Bi(0001)/ML GaSe contact
functional: ML-r2SCAN+rVV10
unrelaxed work of adhesion: 0.2 J/m^2

graphite/ML GeS contact
functional: ML-r2SCAN+rVV10
unrelaxed work of adhesion: 0.3 J/m^2